Machine-learning estimates, not calculations

estimated r²SCAN+rVV10 run on α-Ga (001)/trigonal beryllium fluoride (10-11) junction (remark: this method failed a lab check: work of separation) finished: ideal work of separation (W_sep) = 0.46 J/m²